At the ML-vdW-DF3-opt2 level, the strontium magnesium molybdenum nitride Sr₂MgMoN₄ in Pmmn shows a formation enthalpy of -1.0 eV/atom.
According to ML-r2SCAN+rVV10, NaAg2BiSe3 in R3c has a formation enthalpy of -0.5 eV/atom.
At the ML-r2SCAN level, the sodium chromium oxide NaCrO₃ in Imma shows a formation enthalpy of -2.0 eV/atom.
At the ML-r2SCAN level, the scandium palladium phosphide ScPdP in P2₁/m shows a formation enthalpy of -1.3 eV/atom.
At the ML-r2SCAN level, intermetallic HfZr₂₄Ir₈Ru₃ in C2/m shows a formation enthalpy of -0.6 eV/atom.
According to ML-r2SCAN, Mg3Sc24TiNi in Cmmm has a formation enthalpy of 0.0 eV/atom.
At the ML-HSE06 level, the platinum tungsten oxide Pt₂W₃O₁₂ in Cmm2 shows a formation enthalpy of -1.5 eV/atom.
According to ML-r2SCAN+U+rVV10, NiRuTaO6 in Cmmm has a formation enthalpy of -1.9 eV/atom.